ML estimates for real and hypothetical materials (not simulated directly).

formula, space group, system, functional, remark, result
TiTa3Mo4, P4/mmm, -, ML-DFT-r2SCAN, -, estimated Eg 0.00 eV
YZn/SiGe(110) interface, -, -, ML-DFT-r2SCAN, -, interface energy per unit area -0.72 J/m2
Ni2Ge on SiGe(001), -, -, ML-DFT-r2SCAN, -, interface energy per unit area 0.74 J/m2
Zr₃Al₂C₂N₂, P2₁/m, (101) surface plane, "ML-BEEF-vdW, on RPBE's structures", -, BEEF-vdW-computed energy of adsorption for OH -1.84 eV
amorphous Al₀.₄₉Si₀.₄₄B₀.₀₇O₁.₇₂, -, -, ML-r2SCAN+rVV10, a learned potential made the glass, E_form -3.02 eV atom⁻¹
Fe(110) contact to single-layer WSSe (Se side down), -, -, ML-r2SCAN+rVV10 with HSE06 band edges, this method failed a lab check, electron injection barrier 0.94 eV
Ag₂HgSiSe₃S, Cm, "neutral missing sulfur atom (V_S), S-rich", ML-DFT-r2SCAN, -, energy of formation 1.81 eV
NbP₃H₂O₉, P1̄, 300 K, ML-DFT-r2SCAN, -, isotopically pure κph 1.93 W/(m·K)
CaZr(BO3)2, R-3, (10-17) surface, ML-DFT-r2SCAN, -, ionisation energy 6.82 eV
TiH₂(101)/Sb₂Te₂Se(0001) stack, -, -, ML-r2SCAN+rVV10, this method failed a lab check, ideal work of separation 0.50 J/m2
Y₂B₂C₃, Pnnm, (111) surface plane, ML-DFT-r2SCAN, -, surface energy γ 1.42 J/m2
polar orthorhombic ZrO₂(100)/Rb₂PtC₂(112̄0) stack, -, -, ML-r2SCAN+rVV10, this method failed a lab check, ideal work of separation 0.81 J/m2
Na3MoN3, Cmc21, -, ML-DFT-r2SCAN, -, estimated Eg 1.83 eV
NiBe₆Ge₆, P6/mmm, -, ML-DFT-r2SCAN, -, estimated Eg 0.00 eV
RhNi₆Mg₆, Immm, -, ML-DFT-r2SCAN, -, formation energy from the elements -0.18 eV atom⁻¹
AlAs, P4₂/mnm, europium at the aluminum position (Eu_Al), ML-r2SCAN with HSE06 band edges, further charges may be stable, (+/0) charge transition level above the VBM 0.16 eV
"GaAs₁₋ₓSbₓ (x = 0.75)–AlAs₀.₂₅P₀.₃₁₂₅Sb₀.₄₃₇₅ heterointerface, coherently strained to (001)-oriented GaP", -, -, ML-HSE06+SOC, this method failed a lab check, valence band offset (GaAs₀.₂₅Sb₀.₇₅ relative to AlAs₀.₂₅P₀.₃₁₂₅Sb₀.₄₃₇₅) 0.92 eV
ScAl₅Co₅Si₂P, P4/mmm, -, ML-DFT-r2SCAN, -, incompressibility 162 GPa
bilayer VS, -, -, ML-r2SCAN+rVV10, this method failed a lab check, W_sep 0.403 J/m2
Sc4Ta2Ge3C3, C2/c, "neutral Ta vacancy, Ta-rich", ML-DFT-r2SCAN, -, energy of formation 4.97 eV
Nb₆C₅/BAs(001) interface, -, -, ML-r2SCAN with HSE06 band edges, this method failed a lab check, electron injection barrier 1.17 eV
"Si₁₋ₓGeₓ (x = 0.34375)–AlₓGa₁₋ₓAs (x = 0.375) heterointerface, coherently strained to (001)-oriented InAs", -, -, ML-HSE06+SOC, this method failed a lab check, valence band offset (Si₀.₆₅₆₂₅Ge₀.₃₄₃₇₅ relative to Al₀.₃₇₅Ga₀.₆₂₅As) 0.31 eV
Tl3SbO2C2, C2, Tl vacancy, ML-r2SCAN+rVV10 with HSE06 band edges, further charges may be stable, (0/−) charge transition level above the VBM 0.18 eV
Sc₂Mn₁₃GaSe₇, C2/m, -, ML-DFT-PBEsol, -, incompressibility 75 GPa